# Estimates from a network trained on simulations for possibly hypothetical materials (not simulated directly)

1. Ca2UMoO6 (R3): ML-r²SCAN+U shifted to the HSE06 gap efficiency of an ideal solar cell 0.5 μm thick by direct absorption 6.3 %